Estimates for ideal, clean interfaces

ML-predicted r²SCAN+rVV10 run on cubic SrHg(100)/cubic Ta3Al2C(110) junction finished: work of separation = 2.34 J/m²
ML-predicted r²SCAN+rVV10 run on Sr(111) on Mo2C(101) (ζ-Fe2N structure) (remark: this method has passed no lab check, and failed one on pairs that react) finished: work of separation = 2.16 J/m²
ML-predicted r²SCAN+rVV10 run on I-42d CaGeN2(001) on Fm-3m HgF2(100) finished: work of separation = 2.94 J/m²
ML-predicted r²SCAN+rVV10 run on rock-salt MgO(100)/cubic LuNiSb(100) junction finished: work of separation = 0.87 J/m²
ML-predicted r²SCAN+rVV10 run on WC-type MoP(0001)/cubic InSb(111)A junction (remark: this method failed a lab check: work of separation) finished: work of separation = 3.07 J/m²
ML-predicted r²SCAN+rVV10 run on P42/mnm CoGa3(001) on P63/mmc Na3As(0001) (remark: this method failed a lab check: work of separation) finished: work of separation = 1.16 J/m²
ML-predicted r²SCAN+rVV10 run on Cmcm CsCuO(110) on R-3 CaPdF6(11-20) finished: work of separation = 1.19 J/m²
ML-predicted r²SCAN+rVV10 run on cubic LaS(100)/cubic ScS(100) junction finished: work of separation = 0.63 J/m²
ML-predicted r²SCAN+rVV10 run on Heusler Co2FeSi(110)/orthorhombic CoGe2(201) junction finished: work of separation = 3.25 J/m²
ML-predicted r²SCAN+rVV10 run on cubic LaMg(100)/hexagonal Hf5Ge3(0001) junction finished: work of separation = 2.33 J/m²
ML-predicted r²SCAN+rVV10 run on tetragonal Mo3B2(100)/orthorhombic Mo2C(111) junction finished: work of separation = 5.18 J/m²
ML-predicted r²SCAN+rVV10 run on cubic C(111)/orthorhombic InS(010) junction finished: work of separation = 3.13 J/m²
ML-predicted r²SCAN+rVV10 run on Fm-3m HfN(100) on P213 CoSi(100) finished: work of separation = 3.22 J/m²
ML-predicted r²SCAN+rVV10 run on cubic BaSnO3(100)/cubic BaZrO3(100) junction finished: work of separation = 3.1 J/m²
ML-predicted r²SCAN+rVV10 run on Zr(0001)–MoO2(100) interface (remark: this method has passed no lab check, and failed one on pairs that react) finished: work of separation = 3.74 J/m²
ML-predicted r²SCAN+rVV10 run on hexagonal BaAgP(10-10)/orthorhombic Te2SO7(010) junction finished: work of separation = 0.76 J/m²